Properties predicted by machine learning for real and hypothetical materials (not first-principles results):

ML-r²SCAN+rVV10 run on Fm-3m YSe(100) on I4/mmm Bi2O2Te(103) finished: shortest distance across = 2.17 Å
ML-r²SCAN+rVV10 run on Fm-3m MnSe(100) on P42/nmc ZrO2(001) finished: shortest distance across = 2.09 Å
ML-r²SCAN+rVV10 run on Fm-3m Li2O(111) on I-4 Cu2ZnSnS4(001) finished: shortest distance across = 1.95 Å
ML-r²SCAN+rVV10 run on P-4m2 Ga2AsP(100) [zincblende (110)] on R-3m Bi2Te3(0001) finished: shortest distance across = 3.10 Å
ML-r²SCAN+rVV10 run on I-42d CuGaSe2(110) on P63/mmc YCuO2(11-20) finished: shortest distance across = 1.89 Å
ML-r²SCAN+rVV10 run on R-3m CaGa2As2(10-14) on R-3m RbHoSe2(10-14) finished: shortest distance across = 2.60 Å
ML-r²SCAN+rVV10 run on Fm-3m ZrO2(111) on I4/mcm FeSn2(100) finished: shortest distance across = 2.06 Å
ML-r²SCAN+rVV10 run on P4/mmm TiAlN2(110) [rock salt (100)] on F-43m InP(111)B finished: shortest distance across = 2.32 Å
ML-r²SCAN+rVV10 run on Fm-3m Be2C(111) on Fm-3m Al(111) finished: shortest distance across = 2.20 Å
ML-r²SCAN+rVV10 run on P63/mmc NiSb(10-10) on P-6m2 WC(10-10) finished: shortest distance across = 2.04 Å
ML-r²SCAN+rVV10 run on I222 Ag2BaSnS4(001) on I-42d ZnGeAs2(110) finished: shortest distance across = 2.28 Å
ML-r²SCAN+rVV10 run on P-4m2 Si3Ge(112) [diamond structure (110)] on Fm-3m Cu(100), coincidence cell 4 finished: shortest distance across = 2.23 Å
ML-r²SCAN+rVV10 run on Fd-3m TiW(100) [bcc (100)] on I4/mmm NbGa3(001) finished: shortest distance across = 2.57 Å
ML-r²SCAN+rVV10 run on Fm-3m VH2(111) on P63/mmc Ti2GaC(0001) finished: shortest distance across = 1.90 Å
ML-r²SCAN+rVV10 run on Pm-3m LuPd(111) on P212121 GeF2(101) finished: shortest distance across = 2.13 Å
ML-r²SCAN+rVV10 run on Immm LiC(011) on R-3c IrF3(01-12) finished: shortest distance across = 1.78 Å